# Output of a DFT surrogate for possibly hypothetical materials (not calculations)

When KBr(110) with a SrBi2O4(100) overlayer is calculated with ML-r2SCAN+rVV10 (remark: this method failed a lab check), the work of separation is 0.21 J m-2.
We ran ML-r2SCAN+rVV10 on Fm-3m ScSe(100) on Pnnm CuSe2(101) (remark: this method failed a lab check) and found that its work of separation is 1.77 J m-2.